A fitted model's guesses for possibly hypothetical materials (not first-principles results):

## rhombohedral NaCd2Zn2As3 (R-3m, #166)
ML-HSE06 results
predicted direct band gap with SOC: 0.26 eV

## orthorhombic MgSn2S3 (Pnma, #62)
ML-r2SCAN results
predicted direct band gap with SOC: 1.31 eV

## orthorhombic Sr7HfN6 (Pbcn, #60)
ML-r2SCAN results
predicted direct band gap with SOC: 1.59 eV

## monoclinic Rb2Y2CeO6 (C2/m, #12)
ML-HSE06 results
predicted direct band gap with SOC: 4.34 eV

## ReH25C25SeN2O10 (C2/c)
ML-r²SCAN+rVV10 results
predicted direct band gap with SOC: 1.85 eV

## K6Sc2Bi2Cl9F9 (Cmmm)
ML-r²SCAN+rVV10 results
predicted direct band gap with SOC: 3.74 eV

## triclinic Cs2Cd3Zr2S8 (P-1, #2)
ML-HSE06 results
predicted direct band gap with SOC: 2.71 eV

## orthorhombic Tl4AtCl3 (Cmmm, #65)
ML-r²SCAN+rVV10 results
predicted direct band gap with SOC: 1.54 eV

## Pb3HfSi2O9 (Cm)
ML-HSE06 results
predicted direct band gap with SOC: 3.89 eV

## cubic K6CdBr8 (Fm-3m, #225)
ML-r²SCAN+rVV10 results
predicted direct band gap with SOC: 3.94 eV

## triclinic BeBiVO5 (P-1, #2)
ML-r2SCAN results
predicted direct band gap with SOC: 3.13 eV

## triclinic Y3Ag3SnTe8 (P1, #1)
ML-HSE06 results
predicted direct band gap with SOC: 0.48 eV